Predictions of a model fitted to DFT for possibly hypothetical materials (not calculations).

When silicon magnesium oxynitride glass (Si₀.₅₉Mg₀.₄₁O₀.₉₆₈N₀.₄₁₅) is calculated with an ML model of a learned potential, the specific mass is 2.74 g cm⁻³.

We ran an ML model of a learned potential on aluminum silicon titanium oxynitride glass (Al₀.₄₈Si₀.₄₆Ti₀.₀₆O₀.₉₃₆N₀.₅₅) and found that its specific mass is 2.85 g cm⁻³.

When amorphous Si57Al43 oxynitride with 30% N is calculated with an ML model of a learned potential, the specific mass is 2.73 g cm⁻³.

We ran an ML model of a learned potential on amorphous Sb20Si9Se71 and found that its specific mass is 4.50 g cm⁻³.